# Estimates from a network trained on simulations for known or invented materials (not simulated directly)

Ge₀.₃₇Ba₀.₃₃Nb₀.₁₈Zr₀.₁₂O₁.₇₆ glass was studied in ML-DFT (r2SCAN) (remark: a learned potential made the glass), where its εs equals 13.1.
Within ML-r2SCAN+rVV10, the rhombohedral Zr₃O (0001)/cubic Si (100) interface (remark: this method failed a lab check) is found to have an ideal work of separation of 3.71 J/m².
Co₀.₆₄H₀.₃₆ glass (mass density 1.654 g cm⁻³) was studied in ML-r2SCAN+rVV10 (remark: a learned potential made the glass), where its E_form equals 0.19 eV/atom.
Ca₈Mg₂Al intermetallic in #12 was studied in ML-DFT (r2SCAN), where its E_f equals -0.04 eV/atom.
C₁₀H₁₃N₃O₃ in #4 was studied in ML-DFT (r2SCAN), where its average electron effective mass equals 8.0 mₑ.
Pb₃GeO₈ in #71 was studied in ML-hybrid DFT (HSE06), where its estimated electronic band gap equals 0.30 eV.
Pd₄Al₅ intermetallic in #139 was studied in ML-DFT (PBEsol), where its electrical resistivity at 300 K equals 8.8 μΩ cm.
MnZr₃Pt₄ intermetallic in #139 was studied in ML-DFT (r2SCAN), where its E_f equals -1.01 eV/atom.
the NbSb/a-ZrO₂ interface, with 7 interfacial O atoms per nm² was studied in ML-DFT (r2SCAN) (remark: a learned potential made the glass), where its work of separation W_sep without relaxation equals 2.34 J/m².
the Sb₃Y/a-ZrO₂ interface, with 2 interfacial O atoms per nm² was studied in ML-DFT (r2SCAN) (remark: a learned potential made the glass), where its work of separation W_sep without relaxation equals 2.56 J/m².
Within ML-r2SCAN+U, Y4Fe6Co4Bi6O25 in P-1 (at 300 K) is found to have a κ_lat without phonon-isotope scattering of 2.20 W m⁻¹ K⁻¹.
Sr₃GaSb₃ (strontium gallium antimonide) in #82 was studied in ML-DFT (r2SCAN), where its shear modulus of elasticity equals 21.4 GPa.
largely disordered RuY on amorphous ZrO2 with 7 O/nm² between them was studied in ML-DFT (r2SCAN) (remark: a learned potential made the glass; this method failed a lab check), where its effective work function equals 3.52 eV.
R-3m Ba3P2O8(0001) on R-3m YOF(0001), fit 3 was studied in ML-r2SCAN+rVV10 with HSE06 band edges, where its valence band offset (film relative to the substrate) equals 2.24 eV.
Within ML-r2SCAN+rVV10, OsBe₃ intermetallic in #139 is found to have an estimated electronic band gap of 0.00 eV.
Within ML-DFT (r2SCAN), the (101̄0) face of ZrReGa intermetallic in #189 is found to have a work function of 3.93 eV.
amorphous Co89B8Si3 was studied in ML-DFT (r2SCAN) (remark: a learned potential made the glass; the modulus is about 15% above a fully relaxed glass's), where its tensile modulus equals 160 GPa.
VPdIn intermetallic in #59 was studied in ML-DFT (r2SCAN), where its estimated electronic band gap equals 0.00 eV.
Within ML-DFT (PBEsol), Mn3Zn2Co2Ni3As5 in R-3m is found to have a shear modulus of elasticity of 48.4 GPa.
the 1L-SnSe/Cu (100) interface was studied in ML-r2SCAN+rVV10, where its ideal work of separation (unrelaxed) equals 1.19 J/m².
Sn₀.₇₉Zn₀.₁₅Al₀.₀₆O₁.₈₂ glass was studied in ML-r2SCAN+rVV10 (remark: a learned potential made the glass), where its gravimetric density equals 6.34 g/cm^3.
Within ML-r2SCAN+rVV10 with HSE06 band edges, the 1L-PdSe₂/Sb (011̄2) interface (remark: this method failed a lab check) is found to have an electron injection barrier of 0.74 eV.
amorphous S45Ge25P30 was studied in ML-r2SCAN+rVV10 (remark: a learned potential made the glass), where its E_form equals -0.13 eV/atom.
SrCuScSe3 in Cmcm (at 300 K) was studied in ML-DFT (r2SCAN), where its κ_lat without phonon-isotope scattering equals 2.11 W m⁻¹ K⁻¹.
Within ML-DFT (r2SCAN), the (3 1 0) face of Ta₂CoGe₂ (tantalum cobalt germanide) in #127 is found to have a surface energy per unit area of 1.60 J/m².
the interface between BePd and GaN (0001) was studied in ML-r2SCAN with HSE06 band edges (remark: this method failed a lab check), where its electron injection barrier equals 0.86 eV.
The (31-1) surface of Ce3ScTiMo3IrO18 in C2/m was studied in ML-RPBE, where its N adsorption energy (RPBE) equals 0.66 eV.
the cubic InP (110)/cubic SrS (100) interface was studied in ML-r2SCAN+rVV10 (remark: this method failed a lab check), where its ideal work of separation equals 0.41 J/m².
InAl₃P₄ (indium aluminum phosphide) in #215 was studied in ML-r2SCAN+rVV10, where its average electron effective mass equals 0.41 mₑ.
Within ML-hybrid DFT (HSE06), BaNaCaLuMgH10 in P-6 is found to have an estimated electronic band gap of 3.97 eV.
amorphous B22Sb10S68 was studied in ML-r2SCAN with HSE06's shift (remark: a learned potential made the glass; this method failed a lab check), where its estimated optical gap E_opt from Tauc extrapolation equals 2.31 eV.
the junction between InP₀.₅₆₂₅As₀.₄₃₇₅ and Mg₀.₆₂₅Zn₀.₃₇₅Se (substrate: InP(110)) was studied in ML-HSE06+SOC (remark: this method failed a lab check), where its valence band offset (first layer relative to the second layer) equals 1.33 eV.